At the ML-r²SCAN+rVV10 level, the (001) surface of SnSe2 in P21/c shows a surface energy of 0.13 J/m².
According to ML-r2SCAN, a (211)-oriented cubic Co8Mn3Si4V surface in Pm-3m, #221 has a surface energy of 2.71 J/m².